Estimated by a model fitted to DFT

- beta-Si3N4 [P63/m], C on N's site next to Sc on Si's site: surrogate DFT-HSE06 binding energy (positive if they attract) (C_N(0) + Sc_Si(-1) → C_N–Sc_Si(-1)) -0.3 eV
- 4H-silicon carbide, pair made of a carbon-site vacancy and interstitial vanadium: ML-estimated DFT-HSE06 binding energy (positive if they attract) (v_C(0) + vanadium_i(+1) → v_C–vanadium_i(+1)) 3.44 eV
- CuAu-I ordered InGaAs2 [P-4m2], Ta on In's site next to interstitial Cl, an ordered alloy: estimated DFT-HSE06 binding energy (positive if they attract) (Ta_In(+2) + Cl_i(-1) → Ta_In–Cl_i(+1)) 0.9 eV
- alpha-quartz GeO2 [P3121], Mg on Ge's site next to Zr on Ge's site: ML-estimated DFT-HSE06 binding energy (positive if they attract) (Mg_Ge(-1) + Zr_Ge(0) → Mg_Ge–Zr_Ge(-1)) 0.54 eV
- α-Al2O3 [R-3c], Ba on Al's site next to Re on Al's site: ML-predicted DFT-HSE06 binding energy (positive if they attract) (Ba_Al(0) + Re_Al(+3) → Ba_Al–Re_Al(+3)) 1.23 eV
- baddeleyite (zirconia), (Ca_{Zr} + Mo_{Zr}) complex: surrogate DFT-HSE06 binding energy (positive if they attract) (Fermi level at mid-gap) 1.06 eV
- rhombohedral lanthanum aluminate [No. 167], (C_{O} + Mg_{La}) complex: ML-predicted DFT-HSE06 binding energy (positive if they attract) (between neutral defects) 3.1 eV
- zinc oxide, (Al_{Zn} + S_{O}) complex: estimated DFT-HSE06 binding energy (positive if they attract) (between neutral defects) -0.33 eV